Approximate values from a learned model for materials that may not exist (not calculations)

cubic Ni3Ge (110) on top of hexagonal MoSe2 (0001) by ML-r²SCAN+rVV10 (remark: this method failed a lab check) → work of interfacial separation 1.5 J m-2
InS (R3m), Cl on S's site by ML-r²SCAN+rVV10 with HSE06 band edges (remark: further charges may be stable) → donor level (0/1+) above Ev 1.5 eV
tetragonal Be3SbRh2SI13 (No. 77) by ML-r²SCAN+D4 → G 7 GPa
CoPd3Zn (C2/m) by ML-r2SCAN meta-GGA → estimated energy band gap 0.0 eV
tetragonal Ir8ZnTi8Mg3 (No. 121) by ML-r2SCAN meta-GGA → incompressibility 181 GPa
amorphous Al66Hf25Ni9 oxide by ML-r²SCAN+rVV10 (remark: a learned potential made the glass) → ρ 5.4 g/cm3
stack of two Sb2BiS2 monolayers by ML-r²SCAN+rVV10 (remark: this method failed a lab check) → interlayer separation energy 0.37 J m-2
hexagonal Cd (10-10) on top of hexagonal MoS2 (0001) by ML-r²SCAN+rVV10 (remark: this method failed a lab check) → work of interfacial separation 0.4 J m-2